Estimated by a model fitted to DFT

Pt (111) on a N-terminated tungsten carbide-type TaN (0001) substrate / ML-predicted r2SCAN+rVV10 (remark: this method has passed no lab check, and failed one on pairs that react) / interfacial work of separation: 2.45 J/m^2
PdGa (111)/CuAl (001) / ML-predicted r2SCAN+rVV10 / interfacial work of separation: 3.04 J/m^2
P-6m2 MoC(11-20) on Fd-3m SrPd2(100) / ML-predicted r2SCAN+rVV10 / interfacial work of separation: 2.66 J/m^2
Ta (100)/TmAu (100) / ML-predicted r2SCAN+rVV10 / interfacial work of separation: 3.46 J/m^2
Ni3Si (111)/Au (100) / ML-predicted r2SCAN+rVV10 / interfacial work of separation: 3.02 J/m^2
Fm-3m CdO(100) on P21/c NdPO4(001) / ML-predicted r2SCAN+rVV10 / interfacial work of separation: 0.77 J/m^2
P6/mmm TiB2(10-11) on Pm-3n Mo3Ga(110) / ML-predicted r2SCAN+rVV10 / interfacial work of separation: 4.56 J/m^2
tetragonal MoO2 (001)/Ti3Se4 (10-10) / ML-predicted r2SCAN+rVV10 / interfacial work of separation: 2.02 J/m^2
Ag (110)/CuCrO2 (1-102) / ML-predicted r2SCAN+rVV10 (remark: this method failed a lab check: work of separation) / interfacial work of separation: 1.17 J/m^2
Cu3Sn (001)/BaZnOS (010) / ML-predicted r2SCAN+rVV10 (remark: this method failed a lab check: work of separation) / interfacial work of separation: 0.56 J/m^2
monoclinic HfO2 (111)/ZnO2H2 (001) / ML-predicted r2SCAN+rVV10 / interfacial work of separation: 1.39 J/m^2
P63/mmc Ti2GaN(10-11) on Pmmn CrSBr(001) / ML-predicted r2SCAN+rVV10 (remark: this method failed a lab check: work of separation) / interfacial work of separation: 0.43 J/m^2